Surrogate-model predictions for materials that may not exist:

Calculations on MoIr3 on Ge(110) with ML-r2SCAN yield an interfacial energy σ of 1.00 J/m^2.
Calculations on B4CTa3 (I-42m) with ML-r²SCAN+rVV10 yield a formation energy per atom of -0.65 eV per atom.
Calculations on the VLiP2Se6 homobilayer with ML-r²SCAN+rVV10 (remark: this method failed a lab check) yield an ideal work of separation of 0.249 J/m^2.
Calculations on 69.9HfO2·22.7Al2O3·7.4MgO glass with ML-r²SCAN+rVV10 (remark: a learned potential made the glass) yield a Young's modulus of elasticity of 153 GPa.
With ML-r2SCAN, we obtain for thallium in copper at 850 K a free energy of grain boundary segregation of -0.72 eV.
Calculations on O5SbSrV (P-1) with ML-r2SCAN yield a static dielectric constant κ of 12.6.
With ML-HSE06, we obtain for the (100) face of F2O2PRb (Pnn2) (from the bulk band edges) an ionization potential of 7.92 eV.
Calculations on the (001) surface of MnP2O7 (P21) (from the bulk band edges) with ML-HSE06 yield an ionization potential of 10.27 eV.
With ML-r2SCAN, we obtain for the point defect V_Cu× in AcAl5Cu2 (Immm) (Cu-rich) a formation enthalpy of 1.44 eV.
With ML-r2SCAN, we obtain for a Pt3Sn electrode on HfSiO4, with 4.5 interfacial O atoms per nm² (remark: a learned potential made the glass) an unrelaxed work of separation of 1.52 J/m^2.
With ML-r²SCAN+rVV10, we obtain for the (111) face of FrRbSb3 (Fmmm) (from the bulk band edges) an ionization potential of 2.95 eV.
With ML-r²SCAN+rVV10, we obtain for Ag32La25S43 glass (remark: a learned potential made the glass) a Young's modulus of elasticity of 49.2 GPa.
Calculations on Al3Os (P42/mnm) with ML-r²SCAN+rVV10 yield a shear modulus of elasticity of 84 GPa.
Calculations on Ge on As's site in BeAs2 (C2/c) with ML-DD-RSH-CAM (remark: further charges may be stable) yield a (0/−) level relative to the valence band maximum of 0.05 eV.
Calculations on Pa-3 FeS2 (100) on P42/nmc ZrO2 (001) with ML-r²SCAN+rVV10 (remark: this method failed a lab check) yield a work of separation W_sep of 1.15 J/m^2.
With ML-HSE06+SOC, we obtain for the Zn0.0625Cd0.9375Se–Cd0.8125Mg0.1875Se heterointerface, pseudomorphic on AlAs0.0625Sb0.9375(001) (remark: this method failed a lab check) a conduction band offset Ec(second layer) − Ec(first layer) of 0.19 eV.
With ML-HSE06, on the structure from r²SCAN+U, we obtain for O9Sn4V2 (P-3c1) an ε∞ of 5.95.
With ML-r²SCAN+rVV10, we obtain for monolayer GaSe on CoSi2(110) an unrelaxed work of separation W_sep of 0.42 J/m^2.
With ML-r2SCAN, we obtain for CaF10Hf2 (C2/c) a shear modulus of elasticity of 20.6 GPa.
Calculations on AlCuIn5Y6 (P42/mnm) with ML-r2SCAN yield an αV/3 at room temperature of 13.8 ×10⁻⁶ K⁻¹.
Calculations on Si51Te35S14 glass with ML-r²SCAN+rVV10 (remark: a learned potential made the glass) yield an energy of formation from the elements of -0.05 eV per atom.
Calculations on the (110) face of B2CrIr5Mg2 (P4/mbm) with ML-r2SCAN yield a work function of 4.32 eV.
With an ML model of a dielectric-dependent hybrid+SOC, we obtain for the β-Al1.25In0.5Ga0.25O3–β-Al0.25In0.25Ga1.5O3 heterointerface, pseudomorphic on β-AlGaO3(010) (remark: this method failed a lab check) a valence band offset Ev(first layer) − Ev(second layer) of -0.13 eV.
With ML-r2SCAN, we obtain for K2Nd(CO3)5·2H2O (Fdd2) a shear modulus of elasticity of 13.6 GPa.